Surrogate-model predictions

Pt3Si(110) on top of RuB2(001)
functional: estimated r2SCAN+rVV10
work of separation: 4.85 J/m²